# ML estimates for materials that may not exist

With ML-DFT-r2SCAN, we obtain for the (113) surface plane of Ga₂Sr₅Ge in P4̄m2, #115 a meta-GGA (r2SCAN) adsorption energy for *H of -0.78 eV.
With ML-r²SCAN with hybrid band edges, we obtain for amorphous Zn0.9Hf0.1Te1.1 on Ge (remark: a learned potential made the glass; this method failed a lab check) a conduction band discontinuity (Zn₀.₉Hf₀.₁Te₁.₁ minus Ge) of 1.80 eV.
Calculations on Sc₄Ba₃TeS₈ in P3̄m1, #164 with ML-DFT-HSE06 yield an optical dielectric constant of 6.27.
With ML-HSE06+SOC, we obtain for Si0.15625Ge0.84375/Si on Ge(110) (remark: this method failed a lab check) a conduction-band edge of Si above that of Si₀.₁₅₆₂₅Ge₀.₈₄₃₇₅ of -0.45 eV.
With ML-DFT-HSE06, we obtain for Mg2CrV3O8 in R-3 a predicted electronic band gap of 2.72 eV.
With ML-DFT-r2SCAN, we obtain for GaNbTi₃ in P2₁/m, #11 a plasma frequency ω_p of 2.04 eV.
Calculations on 2L-HfThS₆ with ML-r²SCAN+rVV10 (remark: this method failed a lab check) yield an ideal work of separation of 0.306 J/m².
With ML-DFT-r2SCAN, we obtain for non-crystalline Sn₀.₃₉Si₀.₃₁In₀.₂Zn₀.₁O₁.₈ (remark: a learned potential made the glass) a static dielectric constant ε_0 of 11.0.
With ML-r²SCAN+rVV10, we obtain for 2L-Hf₅As₂Te₄ (remark: this method failed a lab check) an ideal work of separation of 0.381 J/m².
With ML-r²SCAN+rVV10, we obtain for Tl(0001) on Pd₂Si(101̄1) (remark: this method failed a lab check) a work of separation W_sep of 1.56 J/m².
With ML-DFT-r2SCAN, we obtain for a-SiO₂/(Th,Ca)O_x/a-HfO₂ (Th:Ca = 75:25 in the interlayer) (remark: a learned potential made the glass; this method failed a lab check; the HfO2 is largely crystalline) a threshold voltage shift of -0.536 V.
With ML-DFT-HSE06, we obtain for the (101) surface plane of MoBeO₄ in P1̄, #2 (from the bulk band edges) an ionisation energy of 8.91 eV.
Calculations on amorphous Hf62Mg33Ge5 oxide with ML-r²SCAN+rVV10 (remark: a learned potential made the glass) yield a modulus of elasticity of 141 GPa.
Calculations on the (210) surface plane of FeLiSi in Pnma, #62 with ML-DFT-r2SCAN yield a work function Φ of 3.91 eV.
Calculations on AlRhSc₂C in P4/mmm, #123 with ML-DFT-r2SCAN yield an E_f of -0.64 eV/atom.
Calculations on C₁₀H₂₀CuN₂O₄ in P1, #1 with ML-DFT-HSE06 yield an optical dielectric constant of 2.49.
With ML-DFT-r2SCAN, we obtain for ZrOs2 on Cd2SeTe(001) an interface energy E_int of 0.56 J/m².
With ML-DFT-r2SCAN, we obtain for Au₃Rh₅Fe₂Sn₂ in I4̄m2, #119 an E_f of -0.18 eV/atom.
With ML-DFT-r2SCAN, we obtain for the (001) surface plane of BeSiPON₃ in P2₁/m, #11 (from the bulk band edges) an ionisation energy of 7.39 eV.
Calculations on ZrNd₂O₅ in C2/c, #15 with ML-DFT-r2SCAN yield a compression modulus of 140 GPa.
With ML-r²SCAN+rVV10 with HSE06 band edges, we obtain for a film of FeRh(110) [Pm3̄m] on MgF₂(110) [P4₂/mnm] (remark: this method failed a lab check) a φ_Bn of 2.98 eV.
Calculations on an O-for-S substitution (O_{S}) in TiHf₂S₆ in C2/m, #12 with ML-r²SCAN+rVV10 with HSE06 band edges (remark: further charges may be stable) yield a (0/1+) thermodynamic transition level above the valence band edge of 0.01 eV.
Calculations on a film of W₅Si₃(110) [I4/mcm] on ScPtSb(110) [F4̄3m] with ML-r²SCAN+rVV10 with HSE06 band edges (remark: this method failed a lab check) yield a φ_Bn of 0.78 eV.
With ML-DFT-HSE06, we obtain for SnTi₃O₈ in P2, #3 a predicted electronic band gap of 4.03 eV.
Calculations on Fe(110) on HfO2(110) (polar orthorhombic hafnia structure) with ML-r²SCAN+rVV10 with HSE06 band edges yield a φ_Bn of 2.41 eV.
With ML-DFT-r2SCAN, we obtain for the (103) surface plane of Hg₂Pd₂Ba in I4/mmm, #139 a surface formation energy of 0.62 J/m².
Calculations on the V₅Si₃(101) [I4/mcm]/NiB(111) [Cmcm] interface with ML-r²SCAN+rVV10 (remark: this method failed a lab check) yield a work of separation W_sep of 4.15 J/m².
With ML-r²SCAN+rVV10, we obtain for SnAgLa₃Se₇ in P6₃, #173 (remark: without LO-TO splitting) a highest phonon wavenumber at q = 0 (without LO–TO splitting) of 263 1/cm.
With ML-DFT-r2SCAN, we obtain for crystalline Ti3Mo on amorphous Al2O3 with 4.5 O/nm² between them (remark: a learned potential made the glass) an unrelaxed work of separation of 2.70 J/m².
With ML-r²SCAN+rVV10, we obtain for monolayer ZrS2 on Cu(110) an unrelaxed work of separation W_sep of 1.32 J/m².
Calculations on a dilute solid solution of manganese in Ga in Fm3̄m, #225 with ML-DFT-r2SCAN yield a solution enthalpy referenced to the pure solute element of -0.29 eV.
Calculations on a Ba₃In₂O₆(001) [I4/mmm]/GaP(100) [F4̄3m] junction with ML-r²SCAN+rVV10 with HSE06 band edges yield a valence-band edge of Ba₃In₂O₆ above that of GaP of -1.82 eV.